These calculated values have been blurred a little, so none is exact

4H-SiC, P atom occupying a Si site next to an extra, interstitial C atom by approximate HSE06 → binding energy in the neutral charge state 1.61 eV
wurtzite GaN, Cd on Ga's site next to a vacancy of Ga by approximate HSE06 (remark: Cd_Ga–v_Ga can rearrange into a lower defect) → binding energy (positive if they attract) (Cd_Ga(-1) + v_Ga(-2) → Cd_Ga–v_Ga(-3)) -0.81 eV